Surrogate-model predictions for known or invented materials (not first-principles results).

Calculations on P6_3/mmc Re(0001)/F-43m GaAs(110) with ML-r²SCAN+rVV10 with HSE06 band edges (remark: this method failed a lab check) yield a Schottky barrier Φ_n of 0.38 eV.